Ta2O5 (tantalum pentoxide) (space group C2/m, monoclinic); ML-HSE; predicted band gap 4.1 eV
Ir4Co3SrO12 (space group Im-3, cubic); ML-HSE; predicted band gap 0.3 eV
BeSiS3 (space group I-42d, tetragonal); ML-HSE; predicted band gap 3.6 eV
Be8BCl3F16 (space group P2, monoclinic); ML-HSE; predicted band gap 6.6 eV
MgSiO3 (magnesium metasilicate) (space group C2/c, monoclinic); ML-DD-RSH-CAM with spin-orbit coupling; predicted band gap 9.1 eV
Ca(OH)Cl (space group P-3m1); ML-DD-r2SCANH with spin-orbit coupling; predicted band gap 8.8 eV
Cu3S2O6Br2 (space group P-1, triclinic); ML-HSE; predicted band gap 2.4 eV
AlLu3Ca4Si2O14 (space group P4/mmm, tetragonal); ML-DD-RSH-CAM; predicted band gap 6.7 eV
thiospinel Pt2CuS4; ML-HSE; predicted band gap 0.0 eV
MnAgB14 (space group Imma, orthorhombic); ML-HSE; predicted band gap 0.5 eV
PaUCs4Cl10 (space group P3, trigonal); ML-HSE; predicted band gap 1.9 eV
CaMoO4 (calcium molybdate) (space group Cmc21, orthorhombic); ML-HSE; predicted band gap 3.5 eV
As16H10N4 (space group C2, monoclinic); ML-HSE; predicted band gap 1.8 eV
Cs7Cu3As2 (space group C2221); ML-HSE; predicted band gap 0.8 eV
PuCe2Rb3Te6 (space group C2/m, monoclinic); ML-HSE; predicted band gap 2.3 eV
Tm3CdRu (space group Pm-3m); ML-HSE (remark: 4f levels left out); predicted band gap 0.0 eV
RhAg2NaF6 (space group Fm-3m, cubic); ML-HSE; predicted band gap 3.6 eV
NiSnO2F2 (space group P2/c); ML-HSE; predicted band gap 3.5 eV
Nb4PdSe8 (space group P63/mmc, hexagonal); ML-HSE; predicted band gap 0.0 eV
CaPbIn2Cl6 (space group R-3); ML-HSE; predicted band gap 4.0 eV
Mg2CdZn2Te5 (space group C2); ML-HSE; predicted band gap 2.5 eV
TbBS3 (space group Pna21, orthorhombic); ML-HSE (remark: 4f levels left out); predicted band gap 3.4 eV
In2BeS4 (space group I-4, tetragonal); ML-DD-r2SCANH with spin-orbit coupling; predicted band gap 3.4 eV
BaLiSbS3 (space group Cmcm, orthorhombic); ML-HSE; predicted band gap 1.7 eV
Ba2AtBrF2 (space group P-1, triclinic); ML-HSE; predicted band gap 4.7 eV
NbHfLaO5 (space group Pca21, orthorhombic); ML-HSE; predicted band gap 2.1 eV
Zr3NAs3 (space group Pnma, orthorhombic); ML-HSE; predicted band gap 0.0 eV
TaCrSr2O6 (space group I4/m, tetragonal); ML-HSE; predicted band gap 4.0 eV
U7ThLa7TeBr24 (space group Pmn21, orthorhombic); ML-HSE; predicted band gap 0.4 eV
InAu2As (space group Pm, monoclinic); ML-HSE; predicted band gap 0.0 eV
SiTeBr2 (space group Aea2, orthorhombic); ML-HSE; predicted band gap 2.9 eV
In2Sr3O5Cl2 (space group Cmc21, orthorhombic); ML-HSEsol; predicted band gap 3.6 eV